Estimated by a model fitted to DFT

surrogate HSE06 gives a nearest-neighbor pair of O at a Zr site and Nb replacing a Si atom in zircon, ZrSiO4 a binding energy for Nb_Si(+1) + O_Zr(+1) → Nb_Si–O_Zr(+2) of 0.56 eV.
estimated HSE06 predicts that an interstitial Be atom with an interstitial H atom as its nearest neighbour in wurtzite GaN has a fixed-charge binding energy for Be_i(+2) + H_i(+1) → Be_i–H_i(+3) of -0.73 eV.
ML-predicted HSE06 gives a nearest-neighbor pair of Te replacing an O atom and substitutional Sc on the Be sublattice in wurtzite BeO in P63mc a binding energy (Fermi level at mid-gap) of 0.7 eV.
surrogate HSE06 gives an extra C atom between lattice sites adjacent to a vacant Si site in silicon an equilibrium binding energy at the valence band's top of 2.93 eV.
surrogate HSE06 predicts that substitutional As on the N sublattice paired with a Si_B substitution in h-BN in P63/mmc has a pair binding energy for a Fermi level at mid-gap of 0.28 eV.
ML-estimated HSE06 predicts that F on O's site next to La on Hf's site in m-HfO2 has a charge-conserving binding energy for F_O(+1) + La_Hf(0) → F_O–La_Hf(+1) of 0.33 eV.
estimated r2SCAN predicts that the interstitial Ga atom carrying total charge -1 in ZrO2 (monoclinic) has an activation energy for migration of 2.19 eV.
ML-estimated r2SCAN predicts that Re on Si moving with a neighbouring V_Si carrying total charge 0 in 3C-SiC has a diffusion barrier of 4.58 eV.
ML-predicted HSE06 predicts that a nearest-neighbor pair of a Sr_Si substitution and substitutional iodine on the oxygen sublattice in α-quartz SiO2 (remark: shallow levels aren't counted) has a ε(-1/-2) − E_V of 7.71 eV.
ML-predicted HSE06 gives the first-neighbour pair formed by the Fe interstitial and substitutional Be on the Al site in wurtzite AlN (remark: shallow levels aren't counted) an energy of the +3/+2 transition above the valence band top of 0.04 eV.
estimated HSE06 gives a nearest-neighbor pair of Re on the In site and Ga substituting for Zn in crystalline InGaZnO4, with Ga and Zn ordered in rows a fixed-charge binding energy for Ga_Zn(+1) + Re_In(+2) → Ga_Zn–Re_In(+3) of -0.58 eV.
surrogate r2SCAN gives interstitially diffusing Mo with charge +2 in rutile SnO2 an activation energy for migration of 1.19 eV.
ML-predicted HSE06 predicts that a nearest-neighbor pair of interstitial iron and a zirconium atom occupying a magnesium site in MgO in Fm-3m has a complex binding energy, Zr_Mg(+1) + Fe_i(+1) → Zr_Mg–Fe_i(+2) of 0.16 eV.
estimated HSE06 predicts that B on Al's site next to Mg on Al's site in rhombohedral LaAlO3 has a pair binding energy (B_Al(0) + Mg_Al(-1) → B_Al–Mg_Al(-1)) of 0.19 eV.
estimated r2SCAN gives C_O + V_O complex with charge 0 in garnet Y3Al5O12 an activation energy for migration of 1.83 eV.
estimated HSE06 gives the Sn_Si-Te_N pair in beta-Si3N4 in P63/m (remark: shallow levels aren't counted) a (+2/+1) level measured from the valence band maximum of 0.51 eV.
ML-predicted r2SCAN predicts that the 0 state of Te-site C with an adjacent Te vacancy in ZnTe in F-43m (zinc-blende) has a migration barrier of 1.93 eV.
ML-predicted HSE06 predicts that Si at a site normally held by As and the Ga_Al substitutional defect side by side in zinc-blende AlAs has a binding energy for E_F pinned at the conduction band's bottom of 0.09 eV.
ML-estimated HSE06 predicts that the Pt_C-Cr_i pair in diamond has a binding energy (attraction positive) for Pt_C(-1) + Cr_i(+1) → Pt_C–Cr_i(0) of 4.56 eV.
ML-estimated HSE06 predicts that a complex of Cd at a Ge site and F substituting for O in rutile GeO2 has a Fermi-level-dependent binding energy at the valence band's top of 0.48 eV.
estimated HSE06 gives a single Fe atom replacing La directly beside one S atom in place of a host O atom in hexagonal La2O3 in P-3m1 (remark: shallow levels aren't counted) an energy of the +6/+4 transition below the conduction band bottom of 4.26 eV.
ML-HSE06 predicts that niobium at an aluminum site paired with tellurium replacing an oxygen atom in α-Al2O3 has an energy released by the reaction Nb_Al(+2) + Te_O(0) → Nb_Al–Te_O(+2) of 0.87 eV.
ML-estimated r2SCAN gives Pt atom at an interstitial site [0] in bixbyite Sc2O3 a diffusion barrier of 1.5 eV.
ML-estimated HSE06 predicts that the Mo_W-Be_i pair in 2H-WSe2 in P63/mmc has a stabilization energy of the pair in Mo_W(0) + Be_i(+1) → Mo_W–Be_i(+1) of -0.13 eV.
ML-HSE06 predicts that a nearest-neighbor pair of Si substituting for O and Al in place of one In atom in bixbyite In2O3 in Ia-3 has a binding energy (positive if they attract) (Al_In(0) + Si_O(0) → Al_In–Si_O(0)) of 0.64 eV.
surrogate HSE06 predicts that Cu replacing a W atom paired with Mg substituting for W in bulk 2H-WS2 has a binding energy for all-neutral constituents of 1.1 eV.
ML-HSE06 gives the first-neighbour pair formed by the F_S substitutional defect and As on the Zn sublattice in zinc-blende ZnS a binding energy (positive if they attract) (As_Zn(+1) + F_S(+1) → As_Zn–F_S(+2)) of 0.11 eV.
ML-HSE06 gives a complex of La on the Ga site and an O_As substitution in zinc-blende GaAs (remark: shallow levels aren't counted) a +1/-1 thermodynamic level (from VBM) of 0.89 eV.
surrogate HSE06 predicts that the Si_Hf-Be_i complex in hafnon, HfSiO4 has a pair binding energy at total charge +1 of 2.78 eV.
ML-predicted HSE06 gives nitrogen at an oxygen site beside substitutional germanium on the hafnium sublattice in HfZrO4 in Pc (an ordered alloy) a binding energy (positive if they attract) (Fermi level at the conduction band's bottom) of -0.36 eV.
ML-estimated HSE06 gives Ta in place of one Zn atom beside Nb on the Zn site in wurtzite ZnO a binding energy of the +3 complex of -0.7 eV.
ML-r2SCAN gives gallium hopping via vacancies in NiSi2 in Fm-3m (fluorite-type, on Si's site, paired with a vacancy of Si) a long-range migration barrier of 1.75 eV.